Machine-learning estimates, not calculations

CsCl-type HoMg (110)/hexagonal HfB2 (10-11) junction by ML-predicted r2SCAN+rVV10 => work of separation 2.85 J/m²
tetragonal Ba2CaWO6 (110)/tetragonal GeO2 (110) junction by ML-predicted r2SCAN+rVV10 => work of separation 1.53 J/m²
hexagonal Tc (0001)/tetragonal AgInS2 (110) junction by ML-predicted r2SCAN+rVV10 (remark: this method failed a lab check: work of separation) => work of separation 2.19 J/m²
tetragonal PtS (101)/rhombohedral NaTmS2 (10-14) junction by ML-predicted r2SCAN+rVV10 => work of separation 0.84 J/m²
hexagonal InN (10-10)/tetragonal BaHfN2 (001) junction by ML-predicted r2SCAN+rVV10 => work of separation 1.05 J/m²
cubic ScSe (100)/NaCl-type InTe (100) junction by ML-predicted r2SCAN+rVV10 => work of separation 0.86 J/m²
tetragonal TiH2 (101)/cubic LaH2 (111) junction by ML-predicted r2SCAN+rVV10 => work of separation 1.25 J/m²
cubic perovskite RbCaF3 (100)/tetragonal K2PdCl4 (001) junction by ML-predicted r2SCAN+rVV10 => work of separation 0.47 J/m²
hexagonal NbB2 (10-11)/cubic CdF2 (111) junction by ML-predicted r2SCAN+rVV10 (remark: this method failed a lab check: work of separation) => work of separation 0.96 J/m²
B1 HoAs (100)/tetragonal TlAlF4 (001) junction by ML-predicted r2SCAN+rVV10 (remark: this method failed a lab check: work of separation) => work of separation 0.37 J/m²
hexagonal MoC (10-10)/cubic GaAs (110) junction by ML-predicted r2SCAN+rVV10 (remark: this method failed a lab check: work of separation) => work of separation 1.73 J/m²
Pnma MoO3(100) on P21/c LaTaO4(100) by ML-predicted r2SCAN+rVV10 => work of separation 0.56 J/m²